crystal	theory	remark	Young's modulus (Y) [GPa]
amorphous C58Si37H5 at 2.506 g/cm³	ML-r²SCAN+rVV10	a learned potential made the glass	226
amorphous Si91Fe9 oxynitride with 38% N	ML-r²SCAN+rVV10	a learned potential made the glass	133
amorphous K67Bi33 oxide	ML-r²SCAN+rVV10	a learned potential made the glass	27.4
amorphous Si54Al33Zr13 oxide	ML-r²SCAN+rVV10	a learned potential made the glass	85
amorphous Hf69Te12Si10Zr9 oxide	ML-r²SCAN+rVV10	a learned potential made the glass	119
amorphous As29Si7Te64	ML-r²SCAN+rVV10	a learned potential made the glass	18.8
amorphous Si48Mg41Ti11 oxide	ML-r²SCAN+rVV10	a learned potential made the glass	94
amorphous (SiO2)0.824(Al2O3)0.082(B2O3)0.053(P2O5)0.041	ML-r²SCAN+rVV10	a learned potential made the glass	64
amorphous Sb3Se97	ML-r²SCAN+rVV10	a learned potential made the glass	11.8
amorphous Si0.83Al0.17O0.065N1.233	ML-r²SCAN+rVV10	a learned potential made the glass	250
amorphous (Ta2O5)0.504(HfO2)0.368(La2O3)0.096(SiO2)0.032	ML-r²SCAN+rVV10	a learned potential made the glass	98
amorphous Si0.34Zr0.22Al0.22B0.22O0.485N0.863	ML-r²SCAN+rVV10	a learned potential made the glass	156
amorphous P57B43 at 2.336 g/cm³	ML-r²SCAN+rVV10	a learned potential made the glass	141
amorphous As23S77	ML-r²SCAN+rVV10	a learned potential made the glass	11.5
amorphous (SiO2)0.68(HfO2)0.32	ML-r²SCAN+rVV10	a learned potential made the glass	74
amorphous (Ta2O5)0.575(SrO)0.425	ML-r²SCAN+rVV10	a learned potential made the glass	77
amorphous (SiO2)0.562(P2O5)0.25(TiO2)0.187	ML-r²SCAN+rVV10	a learned potential made the glass	61
amorphous (HfO2)0.942(P2O5)0.058	ML-r²SCAN+rVV10	a learned potential made the glass	134
amorphous (TiO2)0.363(P2O5)0.17(ZrO2)0.257(MgO)0.211	ML-r²SCAN+rVV10	a learned potential made the glass	95
amorphous Nb68Ba32 oxide	ML-r²SCAN+rVV10	a learned potential made the glass	53
amorphous (Al2O3)0.292(Sc2O3)0.246(PbO)0.462	ML-r²SCAN+rVV10	a learned potential made the glass	75
amorphous (SiO2)0.81(B2O3)0.19	ML-r²SCAN+rVV10	a learned potential made the glass	47.4
amorphous B22C78 (density 3.100 g/cm³)	ML-r²SCAN+rVV10	a learned potential made the glass	659
amorphous (SiO2)0.81(Al2O3)0.173(B2O3)0.018	ML-r²SCAN+rVV10	a learned potential made the glass	74